## Li₃(HSO₄)(SO₄) [P2₁/c, No. 14]
ML-r²SCAN shifted to the HSE06 gap results
photovoltaic efficiency limit of a 0.5 μm film from direct optical transitions: 0 %

## SrInScSeTe₂ [P1, No. 1]
ML-r²SCAN shifted to the HSE06 gap results
photovoltaic efficiency limit of a 0.5 μm film from direct optical transitions: 16 %